Estimates from a network trained on simulations (not simulated directly):

## TiNb3Cr4 (P4/mmm)
ML-r²SCAN results
lowest plasma frequency: 4.87 eV

## RuRhSi2 (P4/mmm)
ML-r²SCAN results
lowest plasma frequency: 5.29 eV

## BaAgSi2 (Cmcm)
ML-r²SCAN results
lowest plasma frequency: 2.46 eV

## Ba3Rh (Cmcm)
ML-r2SCAN+rVV10 results
lowest plasma frequency: 2.00 eV

## CoVW (Cmcm)
ML-r²SCAN results
lowest plasma frequency: 3.23 eV

## Pa2Ni12P7 (P-6)
ML-r²SCAN results
lowest plasma frequency: 1.00 eV

## Ca3Ag2In9 (Immm)
ML-r²SCAN results
lowest plasma frequency: 3.21 eV

## Fe2Pd6Al3 (P-1)
ML-r²SCAN results
lowest plasma frequency: 3.62 eV

## BaRu16O42(P2O7)2 (C2/m)
ML-r2SCAN+U results
lowest plasma frequency: 0.34 eV

## Fe4Cu3Sr (P4/mmm)
ML-r²SCAN results
lowest plasma frequency: 2.86 eV

## Pd5Ga2Sn (I4/mmm)
ML-r²SCAN results
lowest plasma frequency: 5.16 eV

## LaCo2Ga2B (P4/mmm)
ML-r²SCAN results
lowest plasma frequency: 2.81 eV

## RhOs3Sn8 (R-3)
ML-r²SCAN results
lowest plasma frequency: 2.34 eV

## MnIn8CoAu5 (Fmm2)
ML-r²SCAN results
lowest plasma frequency: 3.78 eV

## LaYRh2 (P4/mmm)
ML-r²SCAN results
lowest plasma frequency: 4.02 eV

## Y4WRh3 (P4/mmm)
ML-r²SCAN results
lowest plasma frequency: 3.30 eV

## Ca2La3Y7Ni18Pt18 (P4/mmm)
ML-r²SCAN results
lowest plasma frequency: 1.96 eV

## YPtAs (P-62m)
ML-r²SCAN results
lowest plasma frequency: 1.25 eV

## Ba3Zn2Ru2Au4 (Cmcm)
ML-r²SCAN results
lowest plasma frequency: 1.50 eV

## Y2Ni3RhTe4 (P-4m2)
ML-r²SCAN results
lowest plasma frequency: 2.10 eV

## NaCuCrS3 (P2_1/m)
ML-r²SCAN results
lowest plasma frequency: 0.38 eV

## Sc15ZnGa8Sn3Pt6 (Cmm2)
ML-r²SCAN results
lowest plasma frequency: 1.29 eV

## NiFeAu2 (I4/mmm)
ML-r²SCAN results
lowest plasma frequency: 6.09 eV

## Ca3Mg2Ag (Cmmm)
ML-r²SCAN results
lowest plasma frequency: 4.73 eV